a-Sr0.44Ge0.43Mg0.13O1.31N0.08 | an ML model of a learned potential | dens.: 4.08 g/cm³
a-Se44Ga33Si23 | an ML model of a learned potential | dens.: 4.18 g/cm³
amorphous Ge20Al6Se74 | an ML model of a learned potential | dens.: 3.90 g/cm³
amorphous As51Ga10S39 | an ML model of a learned potential | dens.: 3.71 g/cm³
a-Si0.51Y0.34Ta0.15O1.27N0.42 | an ML model of a learned potential | dens.: 4.53 g/cm³
a-S57Ga24Ge19 | an ML model of a learned potential | dens.: 3.34 g/cm³
a-Si0.73La0.27O0.99N0.58 | an ML model of a learned potential | dens.: 3.89 g/cm³
a-Se81Ge15Ga4 | an ML model of a learned potential | dens.: 4.06 g/cm³
a-Si0.45Y0.3Sr0.25O1.35N0.17 | an ML model of a learned potential | dens.: 3.92 g/cm³
amorphous Sr40Al36Si24 oxide | an ML model of a learned potential | dens.: 3.45 g/cm³
a-Si0.95Y0.05O1.05N0.62 | an ML model of a learned potential | dens.: 2.74 g/cm³
amorphous Si65Ta26Sc9 oxynitride with 11% N | an ML model of a learned potential | dens.: 3.78 g/cm³